Estimated by a model fitted to DFT

surrogate r2SCAN+rVV10 predicts that the hexagonal Co(10-10)/NiSi(001) interface has a work of separation of 3.5 J/m².
surrogate r2SCAN+rVV10 gives the Ti3Al(0001)/Sb2Te(0001) interface a work of separation of 1.7 J/m².
surrogate r2SCAN+rVV10 gives the CdCl2(0001)/Y2Si2O7(110) interface a work of separation of 0.46 J/m².
surrogate r2SCAN+rVV10 gives the interface between Y(0001) and CaWO4(112) (remark: this method failed a lab check: a work of adhesion's change between two substrates) a work of separation of 1.77 J/m².
surrogate r2SCAN+rVV10 gives Pbam Ru5Si3(010) on Fddd InOF(100) (remark: this method failed a lab check: work of separation) a work of separation of 2.25 J/m².
surrogate r2SCAN+rVV10 predicts that the BiO2(100)/Ca2SiO4(010) interface has a work of separation of 1.47 J/m².
surrogate r2SCAN+rVV10 predicts that I4/mmm HfH2(101) on P-421c Pd4S(100) has a work of separation of 3.42 J/m².
surrogate r2SCAN+rVV10 gives the YP(100)/HfTe3(001) interface a work of separation of 0.77 J/m².